Machine-learning estimates for materials that may not exist

When Co11 Cu1 Sb4 Si2 (space group No. 99) is calculated with ML-DFT-PBEsol, the ΔE_f is -0.2 eV atom⁻¹.
When Al5 Au4 Sm1 (space group No. 140) is calculated with ML-DFT-r2SCAN, the ħω_p (r²SCAN) is 4.7 eV.